Surrogate-model predictions

## film of Pnma MoGe₂(101) on Pm3̄m Cu₃Au(100)
ML-r2SCAN+rVV10 results
work of separation: 3.01 J/m²

## Imm2 Cu2GeTe3(010) on P63/mmc Mo2GaC(10-10)
ML-r2SCAN+rVV10 results
work of separation: 0.93 J/m²

## film of Im3̄m Na(100) on Fm3̄m SrS(100)
ML-r2SCAN+rVV10 results
remark: this method failed a lab check: work of separation
work of separation: 0.45 J/m²

## film of Pm3̄m TmIn₃(100) on P4/mmm TiAlN₂(001) [rock salt (100)]
ML-r2SCAN+rVV10 results
work of separation: 1.73 J/m²

## Im-3m W(111) on P-6m2 NbN(10-11)
ML-r2SCAN+rVV10 results
work of separation: 5.1 J/m²

## film of P4/mmm MnPt(001) on Fm3̄m Pd(110)
ML-r2SCAN+rVV10 results
work of separation: 4.34 J/m²

## film of Cmce LaOS(110) on Fm3̄m HfO₂(111)
ML-r2SCAN+rVV10 results
work of separation: 0.79 J/m²

## film of P3̄m1 PtSe₂(0001) on Cmmm Nb₅B₆(010)
ML-r2SCAN+rVV10 results
work of separation: 2.37 J/m²

## Mg(0001)–α-silicon nitride-structured Si₃N₄(0001) interface
ML-r2SCAN+rVV10 results
remark: this method failed its lab check
work of separation: 1.69 J/m²

## film of Pm3̄m LaMg(111) on Fm3̄m AcH₂(111)
ML-r2SCAN+rVV10 results
work of separation: 1.23 J/m²

## P63/mmc TaS2(0001) on Fm-3m PbTe(111)
ML-r2SCAN+rVV10 results
remark: this method failed a lab check: work of separation
work of separation: 0.51 J/m²

## Pd(001)–MoB₂(011̄2) interface
ML-r2SCAN+rVV10 results
remark: this method has passed no lab check, and failed one on pairs that react
work of separation: 4.21 J/m²

## film of I4/m Ti₄O₅(001) on Pnma YF₃(010)
ML-r2SCAN+rVV10 results
remark: this method failed a lab check: work of separation
work of separation: 0.91 J/m²

## film of Pm3̄m YAg(100) on I4/mmm Ba₂SnO₄(001)
ML-r2SCAN+rVV10 results
remark: this method failed a lab check: work of separation
work of separation: 1.52 J/m²

## film of R3̄m Ba₃V₂O₈(011̄2) on C2/m Gd₃BiO₃(100)
ML-r2SCAN+rVV10 results
work of separation: 1.21 J/m²

## Im-3m Ta(110) on I41md TaAs(103)
ML-r2SCAN+rVV10 results
work of separation: 3.85 J/m²